At the ML-r2SCAN with HSE06 band edges level, a Na vacancy in Na₃LiO₂ (sodium lithium oxide) [Ibam, no. 72] (in the growth that favours it most) (remark: further charges may be stable) shows an E_form (E_F at midgap) of 0.09 eV.
At the ML-r2SCAN with HSE06 band edges level, a Li-for-Mg substitution in SrCaMgP₂ (strontium calcium magnesium phosphide) [Cmc2₁, no. 36] (in the growth that favours it most) (remark: further charges may be stable) shows an E_form (E_F at midgap) of 0.32 eV.
According to ML-r2SCAN+rVV10 with HSE06 band edges, a C-for-Sb substitution in Ca₂AuSb (calcium gold antimonide) [Fm3̄m, no. 225] (in the growth that favours it most) (remark: further charges may be stable) has an E_form (E_F at midgap) of 3.50 eV.
At the ML-r2SCAN with HSE06 band edges level, a Si-for-Se substitution in Zr₂N₂Se [P6₃/mmc, no. 194] (in the growth that favours it most) (remark: further charges may be stable) shows an E_form (E_F at midgap) of 2.64 eV.
According to ML-r2SCAN with HSE06 band edges, a Zr-for-Sc substitution in Bi₃ScO₆ (bismuth scandium oxide) [R3̄, no. 148] (in the growth that favours it most) (remark: further charges may be stable) has an E_form (E_F at midgap) of -0.13 eV.
At the ML-r2SCAN with HSE06 band edges level, interstitial H in YCuO2 [P63/mmc] (in the growth that favours it most) (remark: further charges may be stable) shows an E_form (E_F at midgap) of 1.69 eV.
At the ML-r2SCAN with HSE06 band edges level, a W-for-Nb substitution in stibiocolumbite (NbSbO₄) (in the growth that favours it most) (remark: further charges may be stable) shows an E_form (E_F at midgap) of -0.82 eV.
According to ML-r2SCAN with HSE06 band edges, a H interstitial defect in Cu₂CdGeSe₂S₂ [Fmm2, no. 42] (in the growth that favours it most) (remark: further charges may be stable) has an E_form (E_F at midgap) of 1.52 eV.
At the ML-r2SCAN with HSE06 band edges level, Fe on Sr's site in Sr3Ga2O6 [I4/mmm] (in the growth that favours it most) (remark: further charges may be stable) shows an E_form (E_F at midgap) of 1.55 eV.
According to ML-r2SCAN with HSE06 band edges, a S-for-P substitution in Ga₂Al₂P₂O₉ [Pbam, no. 55] (in the growth that favours it most) (remark: further charges may be stable) has an E_form (E_F at midgap) of 2.33 eV.
According to ML-r2SCAN with HSE06 band edges, antisite P on the Zn sublattice in BeZn₂P₂ (beryllium zinc phosphide) [I4₁/amd, no. 141] (in the growth that favours it most) (remark: further charges may be stable) has an E_form (E_F at midgap) of 2.13 eV.
At the ML-r2SCAN+rVV10 with HSE06 band edges level, Al on Ge's site in AgInGeTe4 [I-4] (in the growth that favours it most) (remark: further charges may be stable) shows an E_form (E_F at midgap) of 0.04 eV.
At the ML-r2SCAN with HSE06 band edges level, a F-for-O substitution in lithium metaarsenate [P1̄, no. 2] (in the growth that favours it most) (remark: further charges may be stable) shows an E_form (E_F at midgap) of 0.97 eV.
According to ML-r2SCAN with HSE06 band edges, Zn on W's site in Rb2WO4 [C2/m] (in the growth that favours it most) (remark: further charges may be stable) has an E_form (E_F at midgap) of 2.93 eV.
At the ML-r2SCAN with HSE06 band edges level, a Cl interstitial defect in MgBe₂Zn₄CdS₈ [Pnma, no. 62] (in the growth that favours it most) (remark: further charges may be stable) shows an E_form (E_F at midgap) of 2.72 eV.
At the ML-r2SCAN with HSE06 band edges level, In on Cd's site in Mg5CdO6 [C2/m] (in the growth that favours it most) (remark: further charges may be stable) shows an E_form (E_F at midgap) of -0.28 eV.